| crystal | space group | system | method | result |
|---|---|---|---|---|
| Tl2PtI4 | I4/mmm, tetragonal | - | ML-r2SCAN+rVV10 | mh* 0.94 mₑ |
| CaInB2O5(OH) | Pna2_1, orthorhombic | - | ML-r2SCAN, averaged at 300 K, over all directions | direction-averaged hole mass 8.8 mₑ |
| Tl3Sr2NpS6 | C2/m, monoclinic | carriers: both | ML-HSE06 with spin-orbit coupling where it matters, averaged at 300 K | average hole effective mass (HSE06) 1.05 mₑ |
| Mg2SiAg4SnS8 | P1 | - | ML-r2SCAN+rVV10 | mh* 1.52 mₑ |